Surrogate-model predictions

ML-hybrid DFT (HSE06) predicts that a N substitutional on O next to an interstitial Co atom in monoclinic ZrO2 in P2_1/c, no. 14 (remark: shallow levels aren't counted) has a (2+/4+) level relative to the valence band maximum of 1.25 eV.

ML-predicted hybrid DFT (HSE06) predicts that a B substitutional on Mo next to an O substitutional on S in 2H-MoS2 in P6_3/mmc, no. 194 (remark: shallow levels aren't counted) has a (1-/0) level relative to the valence band maximum of 0.25 eV.

ML-predicted hybrid DFT (HSE06) gives a Mg substitutional on Hf next to a Te substitutional on O in orthorhombic HfO2 in Pca2_1, no. 29 (remark: shallow levels aren't counted) a (2+/4+) level relative to the valence band maximum of 1.54 eV.

surrogate hybrid DFT (HSE06) predicts that an Al substitutional on Si next to a Li substitutional on Si in alpha-quartz SiO2 (remark: shallow levels aren't counted) has a (0/1+) level relative to the valence band maximum of 1.24 eV.

ML-hybrid DFT (HSE06) predicts that a F substitutional on C next to a Sn substitutional on Si in 4H-SiC (remark: shallow levels aren't counted) has a (0/1+) level relative to the valence band maximum of 2.7 eV.

ML-predicted hybrid DFT (HSE06) gives Cl on a lattice site next to an interstitial Cr atom in diamond cubic Si in Fd-3m, no. 227 (remark: shallow levels aren't counted) a (0/1+) level relative to the valence band maximum of 1 eV.

surrogate hybrid DFT (HSE06) predicts that a Cl substitutional on As next to a Re substitutional on Al in cubic AlAs (remark: shallow levels aren't counted) has a (1+/2+) level relative to the valence band maximum of 1.02 eV.

ML-predicted hybrid DFT (HSE06) gives an Ag substitutional on Ga next to a P substitutional on Zn in monoclinic InGaZnO4 in P2/m, no. 10 (an ordered alloy) (remark: shallow levels aren't counted) a (1-/1+) level relative to the valence band maximum of 2.9 eV.

estimated hybrid DFT (HSE06) gives a Ba substitutional on Ti next to a Lu substitutional on Ti in rutile TiO2 in P4_2/mnm, no. 136 (remark: shallow levels aren't counted) a (3-/1-) level relative to the valence band maximum of 1.1 eV.

ML-hybrid DFT (HSE06) gives an Al substitutional on Si next to a Ga substitutional on Hf in tetragonal HfSiO4 in I4_1/amd, no. 141 (remark: shallow levels aren't counted) a (1-/0) level relative to the valence band maximum of 1.08 eV.

surrogate hybrid DFT (HSE06) predicts that a Fe substitutional on Al next to a Hf substitutional on Al in α-Al2O3 in R-3c, no. 167 (remark: shallow levels aren't counted) has a (1-/0) level relative to the valence band maximum of 6.62 eV.

ML-predicted hybrid DFT (HSE06) gives a N substitutional on O next to an interstitial N atom in beta-Ga2O3 (remark: shallow levels aren't counted) a (1+/2+) level relative to the valence band maximum of 1.41 eV.